Estimates, from a fitted model

# ML-estimated band gap [eV]; ML-estimated formation enthalpy [eV/atom]; ML-estimated highest optical phonon frequency [THz]
Ce3PdCoS7 1.14 -1.73 11
CoGa1.6Fe0.4O4 2.44 -1.93 21
BiO0.75Se0.25I 1.39 -0.82 13
AgIn3As2S2 0.76 -0.40 9.2
MgSnAs2 (I-42d) 1.12 -0.37 9.0
GeH4IO 3.98 -0.50 78
LiHoSe2 (Fd-3m) 2.76 -1.90 7.2
AgGdSO 2.53 -2.13 14
CaP2.91Sb0.09NbO9 (P21/c) 3.29 -2.72 36
Ag0.1K0.9AsSe2 1.79 -0.61 8.2
OsSeF (P21/c) 1.14 -0.86 12
Nd3O2I3 1.01 -2.52 12
Ba2GaTaPbO7 3.42 -2.73 23
Y2IrCoO6 0.62 -2.53 20
Ti3O3N2 1.85 -2.52 23
Li1.2Y0.2Nb0.8Cl6 (P21/c) 3.00 -1.70 12